SiWGa₄ (P-42m) by ML-DFT (r2SCAN) => ρ0λ product 29.0 ×10⁻¹⁶ Ω m²
CsHoZnSe₃ (Cmcm) by ML-r2SCAN+rVV10 => spin-orbit-corrected cohesive energy E_coh 4.07 eV atom⁻¹
Ti₃NiIr₂Ga₂Al (Amm2) by ML-DFT (r2SCAN) => lowest of the three principal unscreened plasma energies 0.86 eV
Li₂SnH₅ (Cmcm) by ML-r2SCAN shifted to the HSE06 gap => birefringence Δn at 589 nm 0.60
Ba₂NdSmP₄O₁₆ (C2/m) by ML-r2SCAN shifted to the HSE06 gap => ideal solar cell efficiency for a 0.5 μm thick absorber with direct absorption only 0.1 %
Pt(111) deposited on N-terminated Ta₂N(11−21) by ML-r2SCAN+rVV10 => interface distance d_int 1.55 Å
CuP10 (P-1), S on P's site, in the growth that favours it most by ML-r2SCAN+rVV10 with HSE06 band edges (remark: further charges may be stable) => ΔEf(q = -1) with the Fermi energy at the VBM 2.68 eV
ZrTeSe (P3m1) by ML-r2SCAN+rVV10 => C13 11 GPa
cubic TiPtGe(110) on top of γ-Li₃PO₄(101) by ML-r2SCAN+rVV10 => minimum atom–atom distance between film and substrate 2.03 Å
Tb₃PbB (R3) by ML-r2SCAN+rVV10 => density of states at the Fermi level with spin-orbit coupling 0.311 per eV per atom
Mg₃(TeO₃)₂F₂ (C2/m) by ML-hybrid DFT (HSE06) => predicted band gap including spin-orbit coupling 4.98 eV
Ta₂O(SeO₄)₂ (Fmm2) by ML-DFT (r2SCAN) => atomic volume 14.3 Å3/atom
Bi₈IrSi₇O₂₈ (P1), tin on the silicon site, in the growth that favours it most by ML-r2SCAN with HSE06 band edges (remark: further charges may be stable) => ΔEf(q = +1) with the Fermi energy at the VBM 0.89 eV
Y₆Sb₄O₁₂Te₃ (Fd-3m) by ML-DFT (r2SCAN) => electron DOS mass mde 0.79 m_0
Rh₂Ga₅ (C2/c) by ML-DFT (r2SCAN) => 400–700 nm absorption cross section per volume of a sphere in water in the small-particle limit 10.7 μm²/μm³
Cs4PtSe (P4/mmm) by ML-r2SCAN shifted to the HSE06 gap + spin-orbit coupling => ordinary refractive index at 589 nm 2.33
Sr₃SbN (P6₃/mmc) by ML-DD-r2SCANH with spin-orbit coupling => excess of the smallest direct bandgap over the fundamental bandgap at the DD-r2SCANH level 0.001 eV
HBr2F8 (I422) by ML-DFT (r2SCAN) => crystal binding energy relative to isolated atoms 2.24 eV atom⁻¹
Cd₂VO₃(AsO₄) (Cm), at 300 K by ML-r2SCAN+U => lattice thermal conductivity κL for 100 nm grains 1.49 W/m·K
ZrZnIn (F-43m), neutral vacant indium site by ML-r2SCAN+rVV10 => change in net magnetic moment per vacancy 0.002 μB
InAs/InAs0.0625P0.9375 on GaAs(001) by ML-HSE06 + spin-orbit coupling => predicted energy gap of the first layer 0.343 eV
zinc aluminum telluride (I-42m) by ML-r2SCAN+rVV10 and r2SCAN => centre of the most intense infrared absorption band 289 cm-1
TiV6CuAg2S14 (P21/c) by ML-DFT (r2SCAN) => fractional change in magnetic moment per fractional change in volume 0.90
Mg₃NbPd₁₂ (P4/mmm) by ML-DFT (r2SCAN) => imaginary relative permittivity (2nk) at 633 nm 28.3